{"compound": "monoclinic erbium pentaphosphate", "space_group": "P21/c", "method": "ML-hybrid DFT (HSE06)", "remark": "4f levels left out", "predicted energy band gap [eV]": 7.64}
{"compound": "tetragonal BaAu2Te2", "space_group": "I-42m", "method": "ML-DFT (r2SCAN)", "clamped-ion permittivity ε_∞ computed with the r2SCAN functional": 9.8}